{"formula": "In0.5Al0.5As0.625Sb0.375/In0.0625Al0.8125Ga0.125Sb on In0.625Ga0.375As(001)", "xc": "ML-HSE06 + SOC", "remark": "this method failed a lab check", "hole barrier from the first layer into the second [eV]": -0.32}
{"formula": "a-HfO2–La2O3–Al2O3 (67.5 mol% HfO2, 19.2 mol% La2O3, 13.2 mol% Al2O3)", "xc": "ML-DFT-r2SCAN", "remark": "a learned potential made the glass", "static dielectric constant": 19.1}
{"formula": "FrNa2SbSe4", "sg": "I-42m, tetragonal", "xc": "ML-r²SCAN+rVV10", "hole mass [m_e]": 2.08}
{"formula": "a-Se44Ge42Te14", "xc": "ML-DFT-r2SCAN", "remark": "a learned potential made the glass", "static dielectric constant": 16.9}